Crystal & Functional & Remark & Work of separation [J/m²] \\
\hline
P$\bar{3}$m1 MgI$_2$ (0001) with a Fm$\bar{3}$m Co$_2$MnSi (110) overlayer & ML-r²SCAN+rVV10 & this method failed a lab check & 0.32 \\
R$\bar{3}$m Ba$_3$V$_2$O$_8$ (0001) with a P4/mmm Sr$_2$Nb$_5$O$_9$ (001) overlayer & ML-r²SCAN+rVV10 & this method failed a lab check & 1.01 \\
P4/mmm WRu (101) with a Pm$\bar{3}$m YZn (110) overlayer & ML-r²SCAN+rVV10 & this method failed a lab check & 3.66 \\
Fm$\bar{3}$m SrF$_2$ (111) with a Pmc2$_1$ ScAlN$_2$ (010) [wurtzite (10-10)] overlayer, coincidence cell 2 & ML-r²SCAN+rVV10 & this method failed a lab check & 1.00 \\
Pm$\bar{3}$m VTc (110) with a R$\bar{3}$m Ge$_4$As$_2$Te$_7$ (0001) overlayer & ML-r²SCAN+rVV10 & this method failed a lab check & 2.09 \\
I4$_1$22 CdAs$_2$ (110) with an I4/mmm In (101) overlayer & ML-r²SCAN+rVV10 & this method failed a lab check & 0.83 \\
Fm$\bar{3}$m NaBr (100) with a Fm$\bar{3}$m ZrN (100) overlayer & ML-r²SCAN+rVV10 & this method failed a lab check & 0.42 \\
Fd$\bar{3}$m Si (100) with a Fdd2 Au$_2$O$_3$ (010) overlayer, coincidence cell 3 & ML-r²SCAN+rVV10 & this method failed a lab check & 4.96 \\
P63/mmc Re(0001) on P4/mmm TiAl(101) & ML-r²SCAN+rVV10 & this method failed a lab check & 5.03 \\
P$\bar{6}$m2 NbN (10$\bar{1}$0) with a P$\bar{6}$2m Pt$_2$Ge (10$\bar{1}$0) overlayer & ML-r²SCAN+rVV10 & this method failed a lab check & 2.11 \\
P6$_3$/mmc BN (0001) with a P$\bar{3}$m1 TiSe$_2$ (0001) overlayer & ML-r²SCAN+rVV10 & this method failed a lab check & 0.30 \\
Fm$\bar{3}$m HfO$_2$ (110) with a F$\bar{4}$3m SiC (100) overlayer, coincidence cell 4 & ML-r²SCAN+rVV10 & this method failed a lab check & 2.68 \\
R-3c TeO3(01-12) on P63mc AlN(11-20) & ML-r²SCAN+rVV10 & this method failed a lab check & 2.92 \\
Fm-3m HfN(100) on F-43m GaAs(111)B, fit 2 & ML-r²SCAN+rVV10 & this method failed a lab check & 1.92 \\
R$\bar{3}$c NaNO$_3$ (11$\bar{2}$0) with an I4$_1$/amd ZrSiO$_4$ (110) overlayer & ML-r²SCAN+rVV10 & this method failed a lab check & 0.82 \\
P4$_2$/mnm RuO$_2$ (100) with a Pnma Ir$_2$Si (001) overlayer, coincidence cell 2 & ML-r²SCAN+rVV10 & this method failed a lab check & 2.61 \\
Fm-3m NaCl(100) on P2/c YTaO4(11-1) & ML-r²SCAN+rVV10 & this method failed a lab check & 0.57 \\
P21/c La2SiO5(10-1) on Cmcm Al2TiO5(010) & ML-r²SCAN+rVV10 & this method failed a lab check & 1.09 \\
P$\bar{4}$m2 AlInP$_2$ (100) [zincblende (110)] with a P4/mmm FePt (100) overlayer & ML-r²SCAN+rVV10 & this method failed a lab check & 2.81 \\
Fd$\bar{3}$m La$_2$Hf$_2$O$_7$ (110) with a Fm$\bar{3}$m LiF (100) overlayer & ML-r²SCAN+rVV10 & this method failed a lab check & 0.49 \\
Pm$\bar{3}$m BaSnO$_3$ (100) with a Pnma MoO$_3$ (100) overlayer & ML-r²SCAN+rVV10 & this method failed a lab check & 0.52 \\
R$\bar{3}$m Ge$_4$As$_2$Te$_7$ (0001) with a Fm$\bar{3}$m CaS (100) overlayer & ML-r²SCAN+rVV10 & this method failed a lab check & 0.33 \\
I4/mmm K$_2$HgO$_2$ (001) with an I4/mmm SrGa$_4$ (112) overlayer & ML-r²SCAN+rVV10 & this method failed a lab check & 0.52 \\
I41md NbAs(001) on Cc Cu2GeS3(010) & ML-r²SCAN+rVV10 & this method failed a lab check & 3.06 \\
R$\bar{3}$m NaYS$_2$ (10$\bar{1}$4) with an I4/mcm Mo$_5$Si$_3$ (110) overlayer & ML-r²SCAN+rVV10 & this method failed a lab check & 1.32 \\
C2/m HgCdO2(11-1) on Fd-3m Ge(111), fit 2 & ML-r²SCAN+rVV10 & this method failed a lab check & 1.54 \\
Cmme Pb$_2$OClF (010) with a Fm$\bar{3}$m CaF$_2$ (111) overlayer, coincidence cell 3 & ML-r²SCAN+rVV10 & this method failed a lab check & 0.32 \\
Fm$\bar{3}$m HgF$_2$ (100) with a Pm$\bar{3}$m VIr$_3$ (100) overlayer & ML-r²SCAN+rVV10 & this method failed a lab check & 3.69 \\
Im$\bar{3}$m W (110) with a F$\bar{4}$3m ZnSe (110) overlayer, coincidence cell 4 & ML-r²SCAN+rVV10 & this method failed a lab check & 2.23 \\
P-3m1 MgCl2(0001) on P-4m2 AlInAs2(100) [zincblende (110)], fit 2 & ML-r²SCAN+rVV10 & this method failed a lab check & 0.15 \\
Im-3m W(100) on Fm-3m PbSe(111) & ML-r²SCAN+rVV10 & this method failed a lab check & 2.42 \\
P-3m1 Ta2C(0001) on Pnnm OsAs2(101) & ML-r²SCAN+rVV10 & this method failed a lab check & 4.58 \\